# Machine-learning estimates for real and hypothetical materials (not calculations)

compound & space group & system & functional & remark & result \\
\hline
glassy Hf$_{36.9}$Y$_{1.9}$O$_{30}$N$_{31.2}$ & - & - & ML-DFT-r2SCAN & a learned potential made the glass & static relative permittivity ε$_r$ 25.0 \\
CaMo$_2$O$_7$ & Ama2, #40 & - & ML-DFT-r2SCAN & - & E$_{form}$ -2.39 eV atom⁻¹ \\
Ac$_3$B$_5$O$_{12}$ & Ia$\bar{3}$d, #230 & 300 K & ML-DFT-r2SCAN & - & isotopically pure lattice thermal conductivity 3.4 W/(m K) \\
Y2FeSbO7 & P-4m2 & - & ML-r2SCAN+U & - & conduction-band effective mass 5.2 m0 \\
NaCoF$_4$ & P2$_1$/c, #14 & - & ML-r2SCAN+U+rVV10 & - & conduction-band effective mass 37 m0 \\
amorphous SiO2/HfO2 with an oxide layer of 75% V and 25% Ga & - & - & ML-DFT-r2SCAN & a learned potential made the glass; this method failed a lab check; the HfO2 is largely crystalline & threshold voltage shift ΔV$_{th}$ -0.105 V \\
LaAu$_9$Zn$_3$ & C2/m, #12 & (20$\bar{1}$) slab & ML-DFT-r2SCAN & - & γ$_{surf}$ 0.92 J m⁻² \\
CeSiO & R$\bar{3}$m, #166 & (01$\bar{1}$5) slab & ML-DFT-r2SCAN & - & E$_{ads}$(N) from r2SCAN -0.78 eV \\
Ag(I) alloy at 450 K & - & - & ML-DFT-r2SCAN & - & grain boundary segregation free energy -0.67 eV \\
CuAs & Pbca, #61 & - & ML-DFT-r2SCAN & - & bulk elastic modulus 92 GPa \\
Ti4ScAlN2 & P-6m2 & (0001) surface & ML-DFT-r2SCAN & - & E$_{ads}$(H) from r2SCAN -1.59 eV \\
La$_2$Co$_2$Ge & C2/c, #15 & - & ML-r2SCAN, quasi-harmonic to first order & - & r²SCAN orientation-averaged coefficient of linear thermal expansion at 300 K 13.1 ×10⁻⁶ K⁻¹ \\